Estimates for ideal, clean interfaces

According to ML-r2SCAN+rVV10, CoB(001)/KI(110) (remark: this method failed a lab check: work of separation) has a work of separation of 0.71 J/m².
According to ML-r2SCAN+rVV10, V(110)/orthorhombic BaTiO3(100) (remark: this method failed a lab check: work of separation) has a work of separation of 3.25 J/m².
At the ML-r2SCAN+rVV10 level, P63/mmc TaS2(0001) on Imma BaAg2(011) shows a work of separation of 1.55 J/m².
According to ML-r2SCAN+rVV10, PrH2(110)/Mo(110) has a work of separation of 2.53 J/m².
According to ML-r2SCAN+rVV10, NdCd(110)/Cu(110) has a work of separation of 2.61 J/m².
According to ML-r2SCAN+rVV10, Co2MnSn(100)/SrHfO3(101) (remark: this method failed a lab check: work of separation) has a work of separation of 2.26 J/m².
According to ML-r2SCAN+rVV10, Nb3Se4(10-10)/ZrTe2(0001) has a work of separation of 0.85 J/m².
At the ML-r2SCAN+rVV10 level, rhombohedral Ga2O3(0001)/AlAsO4(0001) shows a work of separation of 1.85 J/m².
According to ML-r2SCAN+rVV10, Ba2SnO4(001)/hexagonal CuAlO2(10-10) has a work of separation of 0.49 J/m².
At the ML-r2SCAN+rVV10 level, Fm-3m HoAs(100) on I4/m Nb5Te4(110) shows a work of separation of 0.72 J/m².
At the ML-r2SCAN+rVV10 level, Cr2O3(01-12)/tetragonal ZrO2(100) shows a work of separation of 1.56 J/m².
At the ML-r2SCAN+rVV10 level, V6Si5(110)/TaN(11-20) (P-62m) shows a work of separation of 3.07 J/m².
According to ML-r2SCAN+rVV10, SrRuO3(010)/PbSb2O6(10-12) (remark: this method failed a lab check: work of separation) has a work of separation of 1.79 J/m².
According to ML-r2SCAN+rVV10, TiO(20-1)/In(101) has a work of separation of 1.55 J/m².
According to ML-r2SCAN+rVV10, CaCl2(100)/CuInS2(110) has a work of separation of 0.34 J/m².
According to ML-r2SCAN+rVV10, LaTe(100)/Ag3Sn(001) has a work of separation of 1.23 J/m².
At the ML-r2SCAN+rVV10 level, Co2FeGa(111)/Cr(110) shows a work of separation of 4.78 J/m².
According to ML-r2SCAN+rVV10, Nb4AlC3(0001)/ScNi2(111) has a work of separation of 4.55 J/m².
According to ML-r2SCAN+rVV10, NaH(100)/Lu2Ti2O7(100) has a work of separation of 0.92 J/m².
According to ML-r2SCAN+rVV10, Al(111)/CaCO3(21-34) (remark: this method failed a lab check: work of separation) has a work of separation of 0.51 J/m².
According to ML-r2SCAN+rVV10, C2/m As2Te3(201) on P42/mnm ZnF2(100) has a work of separation of 0.27 J/m².
According to ML-r2SCAN+rVV10, LaCu2(0001)/HfSi2(010) has a work of separation of 3.26 J/m².
At the ML-r2SCAN+rVV10 level, Pm-3n Mo3Ga(110) on Fm-3m LaH2(110) shows a work of separation of 2.56 J/m².
At the ML-r2SCAN+rVV10 level, YScO3(110)/hexagonal GaN(0001)A shows a work of separation of 1.88 J/m².